Surrogate-model predictions

Task: estimate the ML-r2SCAN+rVV10 result for the cubic ZrB$_{12}$ (100)/orthorhombic Ni$_2$Ge (100) interface.
Answer: interfacial work of separation 3.36 J m-2

Q: What does ML-r2SCAN+rVV10 give for the rock-salt LiI (110)/tetragonal Na$_2$HgO$_2$ (110) interface?
A: The interfacial work of separation is 0.42 J m-2.

Q: What does ML-r2SCAN+rVV10 give for the cubic V$_3$Si (110)/tetragonal SnO$_2$ (110) interface (remark: this method failed a lab check: work of separation)?
A: The interfacial work of separation is 3.62 J m-2.

Task: estimate the ML-r2SCAN+rVV10 result for Pt(001) on Si-ended Ti3SiC2(0001) (312 MAX structure) (remark: this method has passed no lab check, and failed one on pairs that react).
Answer: interfacial work of separation 5.61 J m-2

Q: What does ML-r2SCAN+rVV10 give for the WC-type MoP (0001)/perovskite NdRhO$_3$ (011) interface (remark: this method failed a lab check: work of separation)?
A: The interfacial work of separation is 3.56 J m-2.

Task: estimate the ML-r2SCAN+rVV10 result for the orthorhombic Fe$_3$Al$_2$Si$_4$ (010)/cubic RuAl (100) interface.
Answer: interfacial work of separation 6.4 J m-2

Q: What does ML-r2SCAN+rVV10 give for I4/mcm Co2B(110) on Pnma MoGe2(001)?
A: The interfacial work of separation is 4.15 J m-2.

Task: estimate the ML-r2SCAN+rVV10 result for the α-Cr$_2$O$_3$ (0001)/rhombohedral GaF$_3$ (0001) interface.
Answer: interfacial work of separation 1.26 J m-2

Task: estimate the ML-r2SCAN+rVV10 result for P4/mbm V3B2(201) on Pm-3m RuAl(110).
Answer: interfacial work of separation 5.64 J m-2

Q: What does ML-r2SCAN+rVV10 give for the D03 LaMg$_3$ (110)/cubic SrO (100) interface (remark: this method failed a lab check: work of separation)?
A: The interfacial work of separation is 0.77 J m-2.

Task: estimate the ML-r2SCAN+rVV10 result for Pnnm In4Se3(010) on F-43m BeTe(100).
Answer: interfacial work of separation 0.4 J m-2

Q: What does ML-r2SCAN+rVV10 give for Pnma Nb2C(100) on I4/mmm Ca4As2O(001) (remark: this method failed a lab check: work of separation)?
A: The interfacial work of separation is 1.58 J m-2.

Q: What does ML-r2SCAN+rVV10 give for Nb$_2$O$_5$ (100) covered by Li (110) (remark: this method failed a lab check: a work of adhesion's change between two substrates)?
A: The interfacial work of separation is 2.26 J m-2.

Q: What does ML-r2SCAN+rVV10 give for the hexagonal Ti (10$\bar{1}$1)/CsCl-type HoHg (111) interface?
A: The interfacial work of separation is 2.92 J m-2.

Task: estimate the ML-r2SCAN+rVV10 result for C2/m NbTe2(10-1) on R-3m BaTiF6(10-10) (remark: this method failed a lab check: work of separation).
Answer: interfacial work of separation 0.22 J m-2

Q: What does ML-r2SCAN+rVV10 give for OsO$_2$ (101) covered by Pt (001) (remark: this method has passed no lab check, and failed one on pairs that react)?
A: The interfacial work of separation is 2.42 J m-2.

Task: estimate the ML-r2SCAN+rVV10 result for the cubic HfB$_{12}$ (111)/cubic HoTl (111) interface.
Answer: interfacial work of separation 3.8 J m-2

Q: What does ML-r2SCAN+rVV10 give for the tetragonal Ba$_2$ZnN$_2$ (101)/cubic Ge (111) interface?
A: The interfacial work of separation is 0.71 J m-2.

Task: estimate the ML-r2SCAN+rVV10 result for the tetragonal Ta$_2$Ni (110)/trigonal MgO$_2$H$_2$ (0001) interface (remark: this method failed a lab check: work of separation).
Answer: interfacial work of separation 1.01 J m-2

Task: estimate the ML-r2SCAN+rVV10 result for the fcc Au (111)/trigonal Ti$_2$O (0001) interface.
Answer: interfacial work of separation 4.65 J m-2

Q: What does ML-r2SCAN+rVV10 give for the cubic YMg (100)/orthorhombic FeP$_2$ (101) interface (remark: this method failed a lab check: work of separation)?
A: The interfacial work of separation is 3.45 J m-2.

Task: estimate the ML-r2SCAN+rVV10 result for the tetragonal NbP (103)/orthorhombic HfSi (001) interface.
Answer: interfacial work of separation 2.53 J m-2

Q: What does ML-r2SCAN+rVV10 give for the rhombohedral PdCoO$_2$ (0001)/hexagonal LaGa$_2$ (0001) interface?
A: The interfacial work of separation is 5.21 J m-2.

Q: What does ML-r2SCAN+rVV10 give for the cubic PmPo (100)/zinc-blende AlSb (100) interface (remark: this method failed a lab check: work of separation)?
A: The interfacial work of separation is 1.27 J m-2.

Task: estimate the ML-r2SCAN+rVV10 result for I-4 Zr3Te(100) on Cc Cu2SnS3(010) (remark: this method failed a lab check: work of separation).
Answer: interfacial work of separation 2.78 J m-2

Task: estimate the ML-r2SCAN+rVV10 result for P63/mmc Na3P(0001) on I4/mmm SrO2(001).
Answer: interfacial work of separation 0.49 J m-2

Q: What does ML-r2SCAN+rVV10 give for the tetragonal Hf$_2$Ge (112)/monoclinic TaTe$_2$ (20$\bar{1}$) interface?
A: The interfacial work of separation is 1.71 J m-2.

Q: What does ML-r2SCAN+rVV10 give for the cubic MgAg (110)/orthorhombic Bi$_2$TeO$_5$ (100) interface (remark: this method failed a lab check: work of separation)?
A: The interfacial work of separation is 0.86 J m-2.

Q: What does ML-r2SCAN+rVV10 give for Fm-3m HfC(100) on Pna21 CdP2(010) (remark: this method failed a lab check: work of separation)?
A: The interfacial work of separation is 0.68 J m-2.

Q: What does ML-r2SCAN+rVV10 give for the tetragonal NbPd$_3$ (001)/cubic NdSe (100) interface?
A: The interfacial work of separation is 2.3 J m-2.

Task: estimate the ML-r2SCAN+rVV10 result for the tetragonal Ni$_2$B (110)/hexagonal CaAgAs (10$\bar{1}$0) interface (remark: this method failed a lab check: work of separation).
Answer: interfacial work of separation 2.92 J m-2

Q: What does ML-r2SCAN+rVV10 give for the monoclinic Pt$_5$Se$_4$ (001)/fcc Th (111) interface?
A: The interfacial work of separation is 2.79 J m-2.